* NiAl(110)/CaF2(111) interface: ML-r²SCAN+rVV10 (remark: this method failed a lab check) separation work 0.4 J/m²
* LiHf3Cd2 in Cmmm, neutral Li vacancy, Li-rich: ML-DFT (r2SCAN) E_f 1.3 eV
* non-crystalline Si0.48Ga0.37Zn0.15O1.665: ML-DFT (r2SCAN) (remark: a learned potential made the glass) DC dielectric constant 7.0
* tetragonal PbLa2Te4 in I-42d, tetragonal, vacancy on the lead sublattice: ML-r²SCAN with HSE06 band edges (remark: further charges may be stable) trap level E_t − E_v (+/0) 0.2 eV
* orthorhombic TaAg2 in Immm, orthorhombic: ML-r²SCAN+rVV10 estimated E_gap 0.0 eV
* tetragonal Rb3V2F7 in I4/mmm, tetragonal: ML-r²SCAN+U electron effective mass 0.5 mₑ
* orthorhombic ThVFe16Ge2C in Imm2, orthorhombic: ML-DFT (r2SCAN) Drude plasma energy ħΩ_p 2.3 eV
* hexagonal Ge3MoSe2S6 in P-6m2, hexagonal: ML-r²SCAN and r²SCAN+rVV10 ε_∞ 8
* non-crystalline Bi32Sb16Se52: ML-r²SCAN+rVV10 (remark: a learned potential made the glass) formation energy -0.3 eV/atom
* amorphous Sc0.7B0.3O0.91N0.39 on GaP: ML-r²SCAN with hybrid band edges (remark: a learned potential made the glass; this method failed a lab check) conduction-band offset ΔE_c (barrier for electrons) 1.4 eV
* tetragonal GaAlSe3 in I4_1/amd, tetragonal: ML-hybrid DFT (HSE06) ε_∞ 6.3
* amorphous Ge25Te12Sb7S56: ML-r²SCAN+D3 (remark: a learned potential made the glass) estimated energy gap excluding band tails 1.9 eV
* F-43m BeS(111)B/Fd-3m Ag2MoO4(111) junction: ML-r²SCAN+rVV10 with HSE06 band edges valence band offset ΔE_v (positive if lower in the substrate) 0.5 eV
* orthorhombic NbIr6Zn5 in Cmmm, orthorhombic, neutral vacancy on the zinc sublattice, at the Zn-rich extreme: ML-DFT (r2SCAN) E_f 2.2 eV
* cubic InAg7 in Fm-3m, cubic: ML-DFT (r2SCAN) Drude plasma energy ħΩ_p 7.7 eV
* interface of β-Al0.25In0.25Ga1.5O3 with β-(Al0.375Ga0.625)2O3 (substrate: β-Al1.25In0.5Ga0.25O3(010)): an ML model of a dielectric-dependent hybrid + spin-orbit coupling (remark: this method failed a lab check) valence band offset ΔE_v (positive if lower in the second layer) 0.0 eV
* rhombohedral Li2Ta12Mn2RhO36 in R-3, rhombohedral: ML-hybrid DFT (HSE06) estimated E_gap 1.7 eV
* (001) monoclinic Cs2LaUS4 surface in P2/m, monoclinic: ML-DFT (r2SCAN) workfunction 1.6 eV
* Pnnm PtGe2(010)/I-42d CuBS2(110): ML-r²SCAN+rVV10 (remark: this method failed a lab check) ideal work of separation (W_sep) 0.7 J/m²
* non-crystalline Zr0.89Ti0.07Hf0.04O2: ML-DFT (r2SCAN) (remark: a learned potential made the glass) DC dielectric constant 24
* non-crystalline La0.56Si0.44OxNy (N/(N+O) = 0.26): ML-hybrid DFT (HSE06) (remark: a learned potential made the glass) estimated bandgap with tail states 4.2 eV
* tetragonal MgHg2Be2Se5 in P4/m, tetragonal: ML-r²SCAN+rVV10 electron effective mass 0.21 mₑ
* orthorhombic Mg2OsH4 in Cmcm, orthorhombic: ML-r²SCAN, quasi-harmonic to first order r²SCAN orientation-averaged coefficient of linear thermal expansion at 300 K 15 ppm/°C
* interface of InAs with In0.25Al0.75As0.4375P0.5625 (substrate: In0.625Al0.375Sb(001)): ML-HSE06 + spin-orbit coupling (remark: this method failed a lab check) conduction band offset ΔE_c (positive if lower in the first layer) 0.6 eV